Estimated by a model fitted to DFT

Task: estimate the estimated HSE06 result for one Mn atom in an interstitial position next to Hf occupying one Zn site in zinc-blende ZnTe (remark: shallow levels aren't counted).
Answer: energy of the +2/+1 transition above the valence band top 0.97 eV

Q: What does ML-HSE06 give for a tungsten atom occupying a hafnium site paired with a cobalt atom at an interstitial site in monoclinic HfO2 (remark: shallow levels aren't counted)?
A: The ε(+1/0) − E_V is 4.02 eV.